Machine-learning estimates, not calculations

With ML-predicted r²SCAN+rVV10, we obtain for Pmn2₁ WTe₂(001)/Fd3̄m ScNi₂(110) a W_sep of 1.68 J m⁻². Calculations on Y(0001) on NaTaO3(001) (orthorhombic perovskite structure) with ML-predicted r²SCAN+rVV10 (remark: this method failed a lab check: a work of adhesion's change between two substrates) yield a W_sep of 1.92 J m⁻². With ML-predicted r²SCAN+rVV10, we obtain for R-3c NdAlO3(10-14) on Ia-3 Lu2O3(110) a W_sep of 1.81 J m⁻². With ML-predicted r²SCAN+rVV10, we obtain for Pm-3m TbMg(110) on I4/mcm CoSn2(100) a W_sep of 1.96 J m⁻². Calculations on Fm3̄m Al(100)/Pm3̄m BaSnO₃(110) with ML-predicted r²SCAN+rVV10 (remark: this method failed a lab check: work of separation) yield a W_sep of 2.07 J m⁻². Calculations on P6₃/mmc Pt₂Si₃(0001)/I4/mcm V₅Si₃(100) with ML-predicted r²SCAN+rVV10 yield a W_sep of 4.27 J m⁻². With ML-predicted r²SCAN+rVV10, we obtain for Fm3̄m LaP(100)/P4₂/mnm MgF₂(100) a W_sep of 0.42 J m⁻². Calculations on Sn-terminated Ti₂SnC(0001) (211 MAX type) covered by Ti(0001) with ML-predicted r²SCAN+rVV10 (remark: this method has passed no lab check, and failed one on pairs that react) yield a W_sep of 3.6 J m⁻². With ML-predicted r²SCAN+rVV10, we obtain for P-43m Cu3NbSe4(100) on I4/mmm Sr3Ti2O7(001) a W_sep of 0.94 J m⁻². Calculations on P6/mmm SrAg₅(0001)/Cmc2₁ Ge₂ON₂(110) with ML-predicted r²SCAN+rVV10 (remark: this method failed a lab check: work of separation) yield a W_sep of 2.44 J m⁻². With ML-predicted r²SCAN+rVV10, we obtain for I4̄2d SiO₂(101)/P4₂/mnm MgTa₂O₆(100) a W_sep of 2.82 J m⁻². Calculations on P6₃/mmc Ru(0001)/Pm3̄m LuMg(110) with ML-predicted r²SCAN+rVV10 yield a W_sep of 3.86 J m⁻². With ML-predicted r²SCAN+rVV10, we obtain for P63/mmc Re(0001) on Pm-3m MgAu(111) a W_sep of 2.61 J m⁻². With ML-predicted r²SCAN+rVV10, we obtain for Ibam V₆Si₅(011)/Pm3̄m Cu₃Au(110) a W_sep of 3.05 J m⁻². Calculations on Pm3̄m TiRu(100)/Im3̄m Li(110) with ML-predicted r²SCAN+rVV10 yield a W_sep of 2.57 J m⁻². With ML-predicted r²SCAN+rVV10, we obtain for Fm3̄m PtIn₂(111)/P4/nmm SnO(001) (remark: this method failed a lab check: work of separation) a W_sep of 0.5 J m⁻². Calculations on Fm3̄m ScSb(100)/Pm3̄m NiAl(111) with ML-predicted r²SCAN+rVV10 yield a W_sep of 2.09 J m⁻². With ML-predicted r²SCAN+rVV10, we obtain for I4₁md NbAs(001)/Pm3̄m TmTl(100) a W_sep of 3.19 J m⁻². With ML-predicted r²SCAN+rVV10, we obtain for P6₃/mmc PtSn(101̄1)/P6̄m2 WN(101̄0) a W_sep of 1.43 J m⁻². Calculations on F4̄3m InP(110)/Pa3̄ PtAs₂(100) with ML-predicted r²SCAN+rVV10 yield a W_sep of 1.45 J m⁻². Calculations on P6̄m2 NbN(101̄1)/P3̄m1 AgScSe₂(101̄0) with ML-predicted r²SCAN+rVV10 (remark: this method failed a lab check: work of separation) yield a W_sep of 2.23 J m⁻². With ML-predicted r²SCAN+rVV10, we obtain for Cmcm ScGe(111)/Fd3̄m C(111) (remark: this method failed a lab check: work of separation) a W_sep of 4.22 J m⁻². With ML-predicted r²SCAN+rVV10, we obtain for P6₃/mmc MoS₂(0001)/P4̄3m Cu₃TaSe₄(110) a W_sep of 0.37 J m⁻². Calculations on P2₁/c MoO₂(100)/P6₃/mmc AgCoO₂(0001) with ML-predicted r²SCAN+rVV10 (remark: this method failed a lab check: work of separation) yield a W_sep of 1.34 J m⁻².